Output of a DFT surrogate for real and hypothetical materials

With ML-r2SCAN, we obtain for AgPtCaSr [I4/mmm] a ħω_p of 4.7 eV.

With ML-r2SCAN, we obtain for BeAg₂SiS₄ [Pc] (temperature: 300) an isotope-pure κ<sub>ph</sub> at T = 300 K, averaged over directions (BTE, r2SCAN) of 0.9 W/m·K.

Calculations on MgZnSi2As4 [I-4] (at 300 K) with ML-r2SCAN yield a monoisotopic lattice thermal conductivity of 17 W/m·K.

Calculations on W<sub>2</sub>Ni<sub>10</sub>Fe<sub>5</sub>Nb<sub>3</sub> [P6<sub>3</sub>mc] with ML-r2SCAN yield a ħω_p of 1.9 eV.

With ML-r2SCAN, we obtain for a neutral vacant Cr site (VCr) in β-CrHgO<sub>4</sub> (chromium-rich environment) an energy of formation of 9.5 eV.

Calculations on a Ni atom occupying a Cu lattice site (NiCu) in CuMgP [Pnma] with ML-r²SCAN with HSE06 band edges (remark: further charges may be stable) yield a (0/+) charge transition level above the VBM of 0.2 eV.

With ML-r²SCAN+rVV10 with HSE06 band edges, we obtain for Mg(0001) on an InP(110) substrate (remark: this method failed a lab check) an n-SBH of 0.2 eV.

With ML-r2SCAN, we obtain for AuDy₃GeS₇ [P6₃] an electron band mass of 0.8 m0.

With ML-r2SCAN, we obtain for IrOsWMo [F-43m] a shear modulus of 160 GPa.

Calculations on a (001)-oriented surface of AlAuPd<sub>2</sub> [P4/mmm] with ML-r2SCAN yield a workfunction of 4.9 eV.

Calculations on PdFeIn<sub>2</sub> [Fm-3m] with ML-r2SCAN yield a shear modulus of 33 GPa.

With ML-r2SCAN, we obtain for the (100) surface of Rb2SrB3CN2 [P1] a workfunction of 2.0 eV.